TaIn₅Fe₂Cu₅Pd₆ (space group No. 160) by ML-r2SCAN -> d(log moment)/d(log volume) 0.6
Nb₅Cu₂H₈N₅O₈ (space group No. 115) by ML-r2SCAN+rVV10 -> in-plane (ab) hole effective mass 2.5 mₑ
non-crystalline Si₀.₅₅Zr₀.₄₅O₂ by ML-r2SCAN+rVV10 (remark: a learned potential made the glass) -> bond length averaged over all bonds 1.89 Å
YRhCuSi₂ (space group No. 119) by ML-r2SCAN -> ΘD from the first moment of the phonon DOS 420 K
TlNb₃O₈ (space group No. 63) by ML-r2SCAN -> C13 40 GPa
Cs₃Bi₂Cl₉ (space group No. 164) by ML-r2SCAN+rVV10 shifted to the HSE06 gap -> ideal solar cell efficiency η (thickness L = 0.5 μm, direct absorption) 0 %
Y₂Ta₂GeSn (space group No. 99) by ML-r2SCAN -> average imaginary part of the interband relative permittivity (800–2500 nm) 19
K₂Cu₂TeO₆ (space group No. 12) by ML-r2SCAN and HSE06 -> sub-bandgap reflectance 0.08